Surrogate-model predictions for real and hypothetical materials (not calculations).

When monoclinic ErCrOSe2 in C2/m (T/K = 300) is calculated with ML-r²SCAN, the k_L (no isotope scattering) is 5.8 W/(m K). We ran ML-r²SCAN on rhombohedral ScFe3Si2 in R3 and found that its plasma frequency is 1.68 eV. When orthorhombic NiFe2 in Cmcm is calculated with ML-r²SCAN, the plasma frequency is 6.57 eV. We ran ML-r²SCAN+rVV10 on tetragonal AgAlTe2 in I-42d and found that its predicted energy band gap is 1.70 eV. When amorphous SiO2/HfO2 with a mixed-oxide dipole layer (50% Ge, 50% Tl) is calculated with ML-r²SCAN (remark: a learned potential made the glass; this method failed a lab check; the HfO2 is largely crystalline), the shift in threshold voltage is -0.807 V. We ran ML-r²SCAN on a-Ga34Sc6O60 (remark: a learned potential made the glass) and found that its predicted band gap including tail states is 3.31 eV. When Fm-3m NiSi2(111) on I-42d SiO2(110) is calculated with ML-r²SCAN+rVV10 with HSE06 band edges (remark: this method failed a lab check), the Schottky barrier height for electrons is 3.36 eV. We ran ML-r²SCAN on AuCu3 deposited on AlGaAs2(001) and found that its interfacial energy is 0.92 J m⁻². We ran ML-r²SCAN on monoclinic Ba2YPtO6 in P21/c (remark: without LO-TO splitting) and found that its maximum zone-center phonon frequency (no LO-TO splitting) is 748 cm⁻¹. When MoTa on amorphous HfSiO4 is calculated with ML-r²SCAN (remark: a learned potential made the glass), the rigid work of separation is 1.97 J m⁻². We ran ML-r²SCAN+rVV10 on the (10-12) surface of Y5SnGeSb2 in P6mm and found that its surface energy is 1.18 J m⁻². We ran ML-r²SCAN+U and HSE06 on monoclinic CaBa2O4 in P21/m and found that its low-frequency dielectric constant is 17.6. When Mo3Ga deposited on Si(111), with Te segregation is calculated with ML-r²SCAN, the interfacial energy is 1.17 J m⁻². We ran ML-r²SCAN+rVV10, with HSE06's ε∞ on BiAsO4 in P21/c and found that its low-frequency dielectric constant is 37.8. We ran ML-r²SCAN+rVV10 on a-Si18.8Al13.4B4O63.8 (remark: a learned potential made the glass) and found that its density is 2.39 g/cm^3. We ran ML-HSE on O vacancy in BaYB3O7 in P-1 (remark: further charges may be stable) and found that its trap level E_t − E_v (0/1−) is 6.03 eV. We ran ML-r²SCAN on the orthorhombic RbTaNb12O33(012) surface in Pmmm and found that its valence band maximum below the vacuum level is 6.75 eV. We ran ML-r²SCAN+D3 on amorphous gallium-silicon-arsenic-sulfur (15 at.% Ga, 13 at.% Si, 15 at.% As and 57 at.% S) (remark: a learned potential made the glass) and found that its energy of formation per atom is -0.46 eV per atom. When rhombohedral Tm6IO12 in R-3 is calculated with ML-r²SCAN, the formation energy from the elements is -3.28 eV per atom. When non-crystalline Si-Sr-O-N (cation ratio Si:Sr = 88:12, N/(N+O) = 0.59) is calculated with ML-r²SCAN with HSE06's shift (remark: a learned potential made the glass; this method failed a lab check), the predicted Tauc optical gap is 4.89 eV. When a-La14.2Ti13.5Nb6.9O65.5 is calculated with ML-r²SCAN with HSE06's shift (remark: a learned potential made the glass; this method failed a lab check), the predicted Tauc optical gap is 4.46 eV. We ran ML-r²SCAN on a-Zr20.5Al15.4O64.1 (remark: a learned potential made the glass) and found that its DC dielectric constant is 17.4. When triclinic Fe2CuF9 in P-1 is calculated with ML-r²SCAN+U, the incompressibility is 44.2 GPa. We ran ML-r²SCAN+rVV10 on amorphous Zn58Se22Ge20 oxide (remark: a learned potential made the glass) and found that its Young's modulus is 70 GPa. We ran ML-r²SCAN with hybrid band edges on amorphous Mg2Y2O5 on monolayer MoSe2 (remark: a learned potential made the glass; this method failed a lab check) and found that its conduction band discontinuity (insulator relative to the semiconductor) is 2.89 eV. We ran ML-r²SCAN on VGe2 deposited on CdSe(10-10) and found that its interfacial energy is 1.04 J m⁻². When cubic Ba2ZnRhO6 in Fm-3m is calculated with ML-r²SCAN, the formation energy from the elements is -1.90 eV per atom. We ran ML-r²SCAN+rVV10 on amorphous Pb32Se55Te13 (remark: a learned potential made the glass) and found that its density is 6.48 g/cm^3. When Fr3GeAt3H4Pd in P6222 is calculated with ML-G0W0 with spin-orbit coupling, the predicted energy band gap is 3.18 eV. When amorphous Ge25P4Se71 is calculated with ML-r²SCAN with HSE06's shift (remark: a learned potential made the glass; this method failed a lab check), the predicted Tauc optical gap is 1.70 eV. We ran ML-r²SCAN+U on orthorhombic SrSn(SeO3)2 in Pnma and found that its effective mass of electrons is 1.46 m0. When the rhombohedral PbZnO3(10-10) surface in R3c is calculated with ML-r²SCAN, the valence band maximum below the vacuum level is 6.68 eV.